Estimated by a model fitted to DFT

estimated r2SCAN+rVV10 predicts that Ru(10-10)/TiO2(110) (P4_2/mnm) (remark: this method failed a lab check: work of separation) has a work of separation (WoS) of 1.4 J/m2.
estimated r2SCAN+rVV10 predicts that LaNi2(100)/Ti3SiC2(0001) has a work of separation (WoS) of 3.8 J/m2.